ML MoTe2 contacted by Ti3C2Cl2 by ML-r2SCAN+rVV10 -> unrelaxed work of separation W_sep 0.26 J m⁻²
LaPt5 on CdTe(001) by ML-r²SCAN -> interfacial energy 0.35 J m⁻²
amorphous Si93Na7 oxide by ML-r²SCAN (remark: a learned potential made the glass) -> static dielectric constant 4.22
Mg3Zr11Sc4In6 (I4/mmm) by ML-r²SCAN -> K_0 81 GPa
cubic lithium calcium silicide LiCa2Si (No. 225) by ML-r²SCAN -> formation energy per atom -0.32 eV atom⁻¹
cubic Ho2Sc7GaAs3Se2 (No. 216), (100) face by ML-r²SCAN -> r²SCAN adsorption energy of O -3.32 eV
Pb8O(O2)7 (C2/m), (001) surface by ML-r²SCAN -> γ_surf 0.58 J m⁻²
monoclinic LaPO4 (lanthanum orthophosphate) (No. 14), (010) face by ML-r²SCAN -> γ_surf 0.63 J m⁻²